Approximate values from a learned model for known or invented materials (not first-principles results)

Calculations on GeSb$_2$Te$_4$ (0001)/Pb$_2$OClF (010) with ML-r2SCAN+rVV10 (remark: this method failed a lab check) yield a separation work of 0.2 J/m^2.

With ML-HSE06 hybrid DFT, we obtain for C10H12N4O4 (P21) an optical dielectric constant of 2.7.

With ML-r2SCAN meta-GGA, we obtain for SrCa$_2$Sn$_3$N$_6$ (P4/ncc) an optical dielectric constant of 6.1.

Calculations on KAlSi (P6$_3$/mmc) with ML-r2SCAN meta-GGA yield a static dielectric constant ε$_0$ of 16.